Estimates for ideal, clean interfaces

1. RuB2(100) [Pmmn] on RuAl(110) [Pm-3m]: estimated r2SCAN+rVV10 work of separation W_sep 5.1 J/m^2
2. Ag2F(10-10) [P-3m1] on YGe3(001) [Cmcm]: estimated r2SCAN+rVV10 work of separation W_sep 1.8 J/m^2
3. Re(10-11) [P63/mmc] on WTe2(001) [Pmn21]: estimated r2SCAN+rVV10 work of separation W_sep 1.5 J/m^2
4. Im-3m Nb(110) on Fm-3m SnF3(111): estimated r2SCAN+rVV10 (remark: this method failed a lab check: work of separation) work of separation W_sep 1.7 J/m^2
5. Co2MnSi(211) [Fm-3m] on CuTe(001) [Pmmn]: estimated r2SCAN+rVV10 work of separation W_sep 1.5 J/m^2
6. NbO(100) [Pm-3m] on Ag(111) [Fm-3m]: estimated r2SCAN+rVV10 work of separation W_sep 2.4 J/m^2
7. Au(111) [Fm-3m] on PdAs2(100) [Pa-3]: estimated r2SCAN+rVV10 work of separation W_sep 1.7 J/m^2
8. MoC(10-10) [P-6m2] on TiSi(110) [Pnma]: estimated r2SCAN+rVV10 work of separation W_sep 3.6 J/m^2
9. R3m ZrCl2(0001) on R-3m Ba3Nb2O8(0001): estimated r2SCAN+rVV10 work of separation W_sep 0.2 J/m^2
10. PdCoO2(0001) [R-3m] on VFeSb(100) [F-43m]: estimated r2SCAN+rVV10 (remark: this method failed a lab check: work of separation) work of separation W_sep 3.9 J/m^2
11. LiZn(110) [Fd-3m] on CaTiO3(100) [Pnma]: estimated r2SCAN+rVV10 (remark: this method failed a lab check: work of separation) work of separation W_sep 1.2 J/m^2
12. Fm-3m Pt(100) on Cmcm ZrGe2(021): estimated r2SCAN+rVV10 work of separation W_sep 4 J/m^2
13. Cu(111) [Fm-3m] on Ni3P(100) [I-4]: estimated r2SCAN+rVV10 work of separation W_sep 3.1 J/m^2
14. Tl(10-11) [P63/mmc] on CuAu(101) [P4/mmm]: estimated r2SCAN+rVV10 work of separation W_sep 1.6 J/m^2
15. NbIr(101) [P4/mmm] on La4Ti3O12(0001) [R-3]: estimated r2SCAN+rVV10 (remark: this method failed a lab check: work of separation) work of separation W_sep 2.2 J/m^2
16. NbIr3(111) [Pm-3m] on TaIr3(110) [Pm-3m]: estimated r2SCAN+rVV10 work of separation W_sep 5.1 J/m^2
17. PbTe(100) [Fm-3m] on CaMoO4(001) [I41/a]: estimated r2SCAN+rVV10 work of separation W_sep 0.3 J/m^2
18. P-31m Ta2N(10-10) on P63/mmc Ti2AlC(0001): estimated r2SCAN+rVV10 work of separation W_sep 4.2 J/m^2
19. Pt(100) [Fm-3m] on ZrRu(111) [Pm-3m]: estimated r2SCAN+rVV10 work of separation W_sep 4.9 J/m^2
20. I-42m V3S(110) on I4/m Nb4N5(001): estimated r2SCAN+rVV10 work of separation W_sep 2.4 J/m^2
21. TiSi2(001) [Fddd] on PbF2(110) [Fm-3m]: estimated r2SCAN+rVV10 (remark: this method failed a lab check: work of separation) work of separation W_sep 1.1 J/m^2
22. ScF3(100) [Pm-3m] on MgAl2O4(100) [Fd-3m]: estimated r2SCAN+rVV10 work of separation W_sep 2.6 J/m^2
23. Fd-3m HfMo2(111) on Fm-3m LaMg3(111): estimated r2SCAN+rVV10 work of separation W_sep 3.7 J/m^2
24. VRh3(100) [Pm-3m] on PdCu3(100) [Pm-3m]: estimated r2SCAN+rVV10 work of separation W_sep 5.1 J/m^2
25. Pt2Si(112) [I4/mmm] on Ta2GaC(0001) [P63/mmc]: estimated r2SCAN+rVV10 work of separation W_sep 4.6 J/m^2
26. Sr(0001) [P63/mmc] on HoTl(110) [Pm-3m]: estimated r2SCAN+rVV10 work of separation W_sep 1.4 J/m^2
27. I41/amd Mo2N(100) on Pm-3m SrHg(110): estimated r2SCAN+rVV10 work of separation W_sep 1.9 J/m^2
28. Fm-3m La(111) on P4/mmm FePt(101): estimated r2SCAN+rVV10 work of separation W_sep 3.4 J/m^2
29. TbMg(111) [Pm-3m] on InSe(0001) [P63/mmc]: estimated r2SCAN+rVV10 (remark: this method failed a lab check: work of separation) work of separation W_sep 2.1 J/m^2
30. TiO2(101) [P42/mnm] on La2Pd2O5(100) [P42/m]: estimated r2SCAN+rVV10 work of separation W_sep 1.6 J/m^2
31. Cu6Sn5(001) [C2/c] on DyCl3(001) [Cmcm]: estimated r2SCAN+rVV10 (remark: this method failed a lab check: work of separation) work of separation W_sep 0.4 J/m^2
32. MgCu2(110) [Fd-3m] on Al2O3(01-12) [R-3c]: estimated r2SCAN+rVV10 (remark: this method failed a lab check: work of separation) work of separation W_sep 1.3 J/m^2